ML estimates for possibly hypothetical materials (not calculations):

Calculations on the (110) MgCuBrF3 surface [C2/c, no. 15] (from the bulk band edges) with ML-DFT (r2SCAN) yield an IP of 6.9 eV.
Calculations on titanium gold hafnium nitride (Ti4AuHfN2) [P4mm, no. 99] with ML-DFT (r2SCAN) yield an intraband plasma frequency of 3.2 eV.
Calculations on Zr3Mn2V4O15 [P-1] with ML-r2SCAN+U (remark: without LO-TO splitting) yield a highest-frequency Γ mode without LO–TO splitting of 740 cm^-1.
With ML-r2SCAN+rVV10, we obtain for Li5Sc2Ga3Te5O5 [P-1, no. 2] a r2SCAN-BTE orientationally averaged lattice thermal conductivity at 300 K in the isotopically pure limit of 3.0 W/(m K).
With ML-DFT (r2SCAN), we obtain for lithium strontium phosphide (LiSrP) [R3c, no. 161] a static dielectric constant κ of 16.
Calculations on In on Sr's site in SrMg2Bi2 [I4/mmm] with ML-hybrid DFT (HSE06) (remark: further charges may be stable) yield a donor level (1+/0) above E_v of 0.1 eV.
With ML-hybrid DFT (HSE06), we obtain for amorphous Si58Ta42 oxide (remark: a learned potential made the glass) an estimated electronic gap counting tail states of 5.2 eV.
With ML-r2SCAN with HSE06's shift, we obtain for amorphous Sr0.72Si0.28O1.28 (remark: a learned potential made the glass; this method failed a lab check) an estimated E_g (Tauc) of 4.9 eV.
Calculations on the (110) surface of TlHfO(PO4) [Pna21, no. 33] with ML-DFT (r2SCAN) yield an IP of 6.2 eV.
With ML-DFT (r2SCAN), we obtain for a stack with a mixed oxide of scandium (75%) and thallium (25%) between amorphous SiO2 and amorphous HfO2 (remark: a learned potential made the glass; this method failed a lab check; the HfO2 is largely crystalline) a threshold voltage shift ΔV_th of -0.40 V.
With ML-DFT (r2SCAN), we obtain for rubidium iridium cobalt hydride (Rb2IrCoH6) [P-3m1, no. 164] an effective mass of holes of 9 m_e.
Calculations on Ni on Ta's site in LuTaO4 [C2/c] (in the growth that favours it most) with ML-r2SCAN with HSE06 band edges (remark: further charges may be stable) yield a defect formation enthalpy with the Fermi energy at midgap of 1.1 eV.